Estimates, from a fitted model

Columns: ML-estimated energy gap [eV]; ML-estimated volume per atom [Å³]; ML-estimated Debye temperature [K]; ML-estimated heat of formation [eV/atom]
Sr$_3$VSbIrO$_9$ | 1.4, 12.49, 400, -2.44
In$_{0.98}$Ga$_{0.02}$AgS$_2$ | 1.9, 24.1, 208, -0.53
Tl4Sc1.2Bi0.8S5 | 1.2, 25.5, 172, -0.86
Na$_{1.8}$Cs$_{1.2}$IrC$_6$N$_6$ (Pbcn) | 5.9, 18.98, 203, -0.22
Na$_2$MnS$_{1.8}$Mo$_{0.2}$O$_8$ | 3.5, 12.82, 405, -1.96
PbBi1.85Sb0.15Se4 | 0.39, 28.3, 174, -0.36
GeH$_6$I$_3$CN | 1.6, 19.19, 156, -0.28
Ho$_{0.9}$Er$_{0.1}$HSe | 2.0, 16.87, 313, -1.55
Cu$_{0.635}$Ga$_{0.62}$Zr$_{0.075}$Ge$_{0.3}$S$_2$ | 2.3, 20.1, 311, -0.73
AgZnAsS$_3$ | 2.1, 20.9, 235, -0.41
Rb$_{0.25}$K$_{0.75}$F | 10.2, 20.0, 299, -2.93
PbZr0.15Ti0.85O3 | 3.7, 13.06, 311, -2.55
SrZnTeS | 2.1, 26.8, 233, -1.42
RbSmCdTe$_3$ | 1.7, 36.1, 144, -1.21
RbCuSeS | 1.3, 26.5, 184, -0.70
VMg$_2$N$_3$ | 2.5, 11.89, 619, -1.06
NdZnSeO | 2.6, 18.99, 267, -2.29
InBi2Se4Cl (C2/m) | 1.1, 26.5, 176, -0.54
Cr$_2$H$_2$O$_7$ | 2.4, 12.39, 288, -1.39
Li$_{0.18}$K$_{0.82}$AsSe$_2$ | 1.8, 28.6, 165, -0.66
La2Co(SeO)2 | 1.5, 19.27, 272, -2.50
MgIr$_2$S$_4$ | 1.5, 18.36, 291, -0.73
As$_2$Cd$_2$Yb | 0.66, 23.9, 223, -0.66
SrTeMo$_2$S$_9$ | 1.5, 24.5, 219, -0.71